Machine-learning estimates, not calculations

Calculations on a film of Au (001) on orthorhombic perovskite-type NaTaO3 (120) with ML-predicted r²SCAN+rVV10 (remark: this method failed a lab check: a work of adhesion's change between two substrates) yield a work of separation of 0.59 J/m^2.

With ML-predicted r²SCAN+rVV10, we obtain for SnSe (010) (Cmcm) on an As2O5 (100) substrate a work of separation of 1.34 J/m^2.